O3Ta6Ga2 in Im-3m
functional: ML-r²SCAN
resistivity times mean free path: 19.5 ×10⁻¹⁶ Ω m²

Zr6HfBr10 in P-1
functional: ML-r2SCAN+rVV10 shifted to the HSE06 gap
onset of direct absorption at 10 per μm: 1.38 eV